crystal & space group & theory & predicted band gap with spin-orbit coupling [eV] \\
\hline
Y5Te4I & I4/m & ML-r2SCAN+rVV10 & 0.00 \\
H28S24N3O9 & Cmmm & ML-HSE06 hybrid DFT & 1.76 \\
Ta3VMoSe10 & R3m & ML-r2SCAN+rVV10 & 0.00 \\
K2PtBr4 & P4/mmm & ML-HSE06 hybrid DFT & 2.58 \\
Ag15Cd8InSi8Bi24S8 & P1 & ML-HSEsol & 0.09 \\
KMo6Te8 & R-3 & ML-r2SCAN+rVV10 & 0.00 \\
C9H7FO4 & P-1 & ML-HSE06 hybrid DFT & 3.83 \\
MgSc2InPd3 & Pmmm & ML-r2SCAN meta-GGA & 0.00 \\